Surrogate-model predictions

crystal	functional	remark	work of separation [J/m²]
Im-3m Na(100) on Im-3m Fe(111)	surrogate r²SCAN+rVV10	-	1.23
film of TaSe₃ (001) on K₂O (110)	surrogate r²SCAN+rVV10	this method failed a lab check: work of separation	0.83
film of Zr₅Si₃ (101̄0) on PdSe₂ (001)	surrogate r²SCAN+rVV10	this method failed a lab check: work of separation	2.71
Ima2 Sr2In2O5(100) on Pnma SrH2(001)	surrogate r²SCAN+rVV10	-	2.22
film of LaZn (110) on Nb₃Pt (110)	surrogate r²SCAN+rVV10	-	3.42
film of YbIn (110) on Te (101̄0)	surrogate r²SCAN+rVV10	this method failed a lab check: work of separation	1.46
film of Ti₅Si₃ (101̄0) on Mo (110)	surrogate r²SCAN+rVV10	-	4.81
P63/mmc La(0001) on P63/mmc Tm(0001)	surrogate r²SCAN+rVV10	-	2.1